Machine-learning estimates, not calculations

Q: What does ML-r2SCAN give for Sn on interstitial sites in the +1 charge state in β-Si3N4?
A: The hopping barrier for long-range diffusion is 0.14 eV.

Q: What does ML-predicted r2SCAN give for diffusing As interstitials [+5] in wurtzite GaN?
A: The migration barrier is 2.03 eV.

Task: estimate the ML-estimated r2SCAN result for Ti_Zr + V_Zr complex in charge state -4 in ZrO2 in P42/nmc (tetragonal).
Answer: migration barrier 2.89 eV

Task: estimate the ML-predicted r2SCAN result for P_i in the 0 charge state in SiO2 in P3221 (α-quartz).
Answer: activation energy for migration 1.05 eV

Task: estimate the surrogate r2SCAN result for interstitial F in charge state -1 in tetragonal SrTiO3.
Answer: migration barrier 1.01 eV

Task: estimate the surrogate r2SCAN result for Ru migration by the interstitial mechanism in Si2N2O in Cmc21 (orthorhombic, charge +2).
Answer: long-range migration barrier 0.82 eV

Q: What does surrogate r2SCAN give for interstitially diffusing Pd in charge state +4 in rutile GeO2?
A: The rate-limiting migration barrier is 1.49 eV.

Task: estimate the ML-estimated r2SCAN result for Ru migration by the interstitial mechanism in YOF in R-3m (rhombohedral, charge +2).
Answer: migration enthalpy 2.42 eV

Task: estimate the estimated HSE06 result for interstitial Sb in the +3 charge state in ZnS in F-43m (zinc-blende).
Answer: hopping barrier for long-range diffusion 1.24 eV

Task: estimate the surrogate r2SCAN result for vacancy-mediated Sn diffusion in Ge in Fd-3m (diamond-cubic, on Ge's site, paired with a vacancy of Ge, charge +2).
Answer: diffusion barrier 1.35 eV

Q: What does ML-predicted r2SCAN give for migration of interstitial Ga in AlAs in F-43m (zinc-blende, charge +3)?
A: The migration barrier is 1.22 eV.

Task: estimate the ML-HSE06 result for Si-site W with an adjacent Si vacancy in charge state 0 in silicon.
Answer: migration energy 2.41 eV

Task: estimate the ML-estimated r2SCAN result for the P interstitial, q = +3 in Hf0.5Zr0.5O2 in hafnia's polar orthorhombic form, with Hf and Zr in alternate (001) planes.
Answer: migration barrier 1.41 eV

Q: What does ML-estimated HSE06 give for W migration by the interstitial mechanism in SiC in P63mc (4H, charge +1)?
A: The migration energy is 2.64 eV.

Q: What does ML-r2SCAN give for Sn atom at an interstitial site [0] in LiTaO3 in R3c (rhombohedral)?
A: The migration energy is 1.01 eV.

Q: What does ML-estimated r2SCAN give for Cr_int^0 in SiGe in F-43m (ordered zinc-blende)?
A: The migration barrier is 0.82 eV.